Estimated by a model fitted to DFT

At the estimated HSE06 level, C migration by the interstitial mechanism in In2O3 [Ia-3] (bixbyite, charge +2) shows a diffusion barrier of 1.67 eV.

At the surrogate HSE06 level, vacancy-mediated tantalum diffusion in Si [Fd-3m] (diamond-cubic, on Si's site, paired with a vacancy of Si, charge -2) shows a diffusion barrier of 1.99 eV.

At the ML-HSE06 level, interstitial Ru carrying total charge +1 in diamond shows a kinetic barrier to long-range diffusion of 2.79 eV.

According to estimated r2SCAN, Sb on interstitial sites carrying total charge -1 in YOF (rhombohedral) has a diffusion barrier of 1.14 eV.

At the ML-r2SCAN level, migration of interstitial Cu in ZrSiO4 [I41/amd] (zircon-type, charge 0) shows an activation energy for migration of 0.13 eV.

According to ML-HSE06, C(N) diffusing via V(N) carrying total charge 0 in Si2N2O (orthorhombic) has a long-range migration barrier of 4.6 eV.

At the ML-estimated HSE06 level, Na(B) diffusing via V(B) with charge -5 in BN (zinc-blende) shows a diffusion barrier of 3.33 eV.

At the ML-predicted HSE06 level, Nb_Cd + V_Cd complex, q = -2 in CdTe [F-43m] (zinc-blende) shows an activation energy for migration of 1.51 eV.

According to ML-estimated r2SCAN, Sb on interstitial sites in charge state +1 in ZrO2 [P42/nmc] (tetragonal) has a rate-limiting migration barrier of 1.22 eV.

According to ML-r2SCAN, Cr migration by the interstitial mechanism in HfO2 [P21/c] (monoclinic, charge +2) has a migration barrier of 2.89 eV.

According to ML-predicted r2SCAN, migration of interstitial palladium in InGaAs2 [P-4m2] (ordered zinc-blende, charge +2) has an activation energy for migration of 0.48 eV.

At the ML-r2SCAN level, interstitial Ni atoms in charge state +2 in zinc-blende GaAs shows a hopping barrier for long-range diffusion of 0.6 eV.

According to surrogate r2SCAN, Hf_int [+3] in litharge-type SnO has a rate-limiting migration barrier of 1.21 eV.

According to ML-r²SCAN, the vanadium–vacancy pair moving on the C sublattice in 3C-SiC (-2 charge state) has a migration barrier of 4.03 eV.

At the surrogate HSE06 level, P migration by the interstitial mechanism in Al2O3 [C2/m] (θ-phase, charge +3) shows a migration barrier of 1.87 eV.

At the ML-predicted HSE06 level, mobile interstitial Hf in the +4 charge state in CaF2 (fluorite-type) shows a rate-limiting migration barrier of 2.87 eV.

At the surrogate HSE06 level, diffusing W interstitials in the +2 charge state in rutile TiO2 shows a migration energy of 1.93 eV.

According to ML-estimated HSE06, N migration by the interstitial mechanism in GeO2 [P3121] (α-quartz, charge -3) has an activation energy for migration of 1.62 eV.

According to estimated HSE06, W on interstitial sites, q = +2 in InGaZnO4 [P2/m] (ordered crystalline) has a migration barrier of 1.18 eV.

According to ML-predicted r2SCAN, the 0 state of S in interstitial configuration in hexagonal La2O3 has a diffusion barrier of 0.89 eV.

According to estimated r2SCAN, vacancy-mediated Cd_Sn (V_Sn partner) in charge state -6 in SnO2 [P42/mnm] (rutile) has a migration barrier of 2.1 eV.

According to surrogate r2SCAN, the interstitial Ni atom carrying total charge +1 in Ge (diamond-cubic) has an activation energy for migration of 0.14 eV.

According to estimated HSE06, O on interstitial sites, q = 0 in MoS2 [P63/mmc] (bulk 2H) has an activation energy for migration of 1.65 eV.

According to ML-predicted HSE06, C(i) in charge state -2 in InP (zinc-blende) has a migration barrier of 1.38 eV.

According to ML-predicted HSE06, the Hf_Zn–V_Zn complex [0] in ZnSe [F-43m] (zinc-blende) has a rate-limiting migration barrier of 1.65 eV.

At the estimated r2SCAN level, substitutional Mn on the Sc sublattice diffusing with a Sc vacancy [+1] in Sc2O3 [Ia-3] (bixbyite) shows an activation energy for migration of 2.82 eV.

At the estimated HSE06 level, Si in interstitial configuration in the +2 charge state in rhombohedral LiTaO3 shows a long-range migration barrier of 1.62 eV.

According to estimated r2SCAN, interstitial phosphorus diffusion in ZnTe [F-43m] (zinc-blende, charge +3) has a migration enthalpy of 0.99 eV.

According to ML-estimated HSE06, interstitial Cr diffusion in LaAlO3 [R-3c] (rhombohedral, charge 0) has an energy barrier for diffusion (excluding formation) of 1.61 eV.

According to ML-estimated HSE06, interstitially diffusing O carrying total charge -2 in zinc-blende GaSb has an activation energy for migration of 1.62 eV.

According to ML-predicted r2SCAN, the Sb interstitial in charge state 0 in AlN (wurtzite) has a hopping barrier for long-range diffusion of 1.38 eV.

At the ML-predicted r2SCAN level, the +1 state of the F interstitial in wurtzite ZnO shows a migration barrier of 1.24 eV.